Machine-learning estimates, not calculations

monoclinic HfO2 (P21/c), As on O's site next to La on Hf's site
functional: ML-HSE06
pair binding energy at total charge -2: -0.03 eV